Mn₂VGa₂PO₈ (C2) by ML-r²SCAN+U (remark: without LO-TO splitting) => highest Γ-point phonon frequency 910 cm-1
Ni₄Se₃SO₁₆ (Pmn2₁) by ML-r²SCAN+U (remark: without LO-TO splitting) => highest Γ-point phonon frequency 1087 cm-1
ZnCaGe₂N₄ (I-4) by ML-r2SCAN meta-GGA (remark: without LO-TO splitting) => highest Γ-point phonon frequency 768 cm-1
SrFe₂(P₂O₇)₂ (P-1) by ML-r²SCAN+U (remark: without LO-TO splitting) => highest Γ-point phonon frequency 1240 cm-1
Rb₂Sn₂O₃ (Pnma) by ML-r²SCAN+rVV10 (remark: without LO-TO splitting) => highest Γ-point phonon frequency 679 cm-1
barium hafnium sulfide (Pnma) by ML-r²SCAN+rVV10 (remark: without LO-TO splitting) => highest Γ-point phonon frequency 428 cm-1
Sr16Ge9NF2 (C2/c) by ML-r2SCAN meta-GGA (remark: without LO-TO splitting) => highest Γ-point phonon frequency 350 cm-1
Ba₂₁Sr₃Mo₈O₄₈ (P2) by ML-r2SCAN meta-GGA (remark: without LO-TO splitting) => highest Γ-point phonon frequency 806 cm-1
KNa₂AuO₂ (C2/c) by ML-r2SCAN meta-GGA (remark: without LO-TO splitting) => highest Γ-point phonon frequency 576 cm-1
KMgAlF₆ (Imma) by ML-r2SCAN meta-GGA (remark: without LO-TO splitting) => highest Γ-point phonon frequency 693 cm-1
MgTiV₂P₂O₁₃ (P2) by ML-r²SCAN+U (remark: without LO-TO splitting) => highest Γ-point phonon frequency 1150 cm-1
warwickite MgGaO(BO₃) by ML-r2SCAN meta-GGA (remark: without LO-TO splitting) => highest Γ-point phonon frequency 1424 cm-1
Li₃Sb₄Ru₃F₂₆ (P222₁) by ML-r2SCAN meta-GGA (remark: without LO-TO splitting) => highest Γ-point phonon frequency 669 cm-1
Sr₃Ge₂Se₂S₃O₂ (P-1) by ML-r²SCAN+rVV10 (remark: without LO-TO splitting) => highest Γ-point phonon frequency 730 cm-1
AgCuF4 (C2/c) by ML-r2SCAN meta-GGA (remark: without LO-TO splitting) => highest Γ-point phonon frequency 522 cm-1
GdAl36SiCN37 (P-1) by ML-r2SCAN meta-GGA (remark: without LO-TO splitting) => highest Γ-point phonon frequency 885 cm-1
Ca₃TeO₂ (C2) by ML-r²SCAN+rVV10 (remark: without LO-TO splitting) => highest Γ-point phonon frequency 467 cm-1
NaAgGeF₆ (P-31c) by ML-r2SCAN meta-GGA (remark: without LO-TO splitting) => highest Γ-point phonon frequency 594 cm-1
Al₂In₄As₃P₃ (P-4m2) by ML-r2SCAN meta-GGA (remark: without LO-TO splitting) => highest Γ-point phonon frequency 395 cm-1
Mg₂Al₂Se₅ (P-3m1) by ML-r2SCAN meta-GGA (remark: without LO-TO splitting) => highest Γ-point phonon frequency 472 cm-1
ZnAuO₂ (P-1) by ML-PBEsol+U (remark: without LO-TO splitting) => highest Γ-point phonon frequency 645 cm-1
Sr3V2O8 (R-3c) by ML-r2SCAN meta-GGA (remark: without LO-TO splitting) => highest Γ-point phonon frequency 900 cm-1
BaSrZr2S6 (Pmc21) by ML-r²SCANh (remark: without LO-TO splitting) => highest Γ-point phonon frequency 416 cm-1
cupric selenate (C2/c) by ML-r2SCAN meta-GGA (remark: without LO-TO splitting) => highest Γ-point phonon frequency 879 cm-1